CaO₅Si₂ (space group Pnma, orthorhombic), neutral O vacancy defect, μ_O at the O-rich limit by ML-r²SCAN => formation energy E_f 5.6 eV
film of amorphous Y₀.₉Mg₀.₁O₁.₄₅ on 4H-SiC by ML-r²SCAN with hybrid band edges (remark: a learned potential made the glass; this method failed a lab check) => conduction band discontinuity (insulator relative to the semiconductor) -0.1 eV